Compound	Theory	Remark	Result
rock-salt NdS(100)/hexagonal AlN(11-20) interface	ML-r2SCAN+rVV10	this method failed a lab check	work of separation per unit area 1.08 J/m²
amorphous SiO2/HfO2 with an oxide layer of 50% Tc and 50% Nb	ML-r²SCAN	a learned potential made the glass; this method failed a lab check; the HfO2 is largely crystalline	threshold voltage shift -0.236 V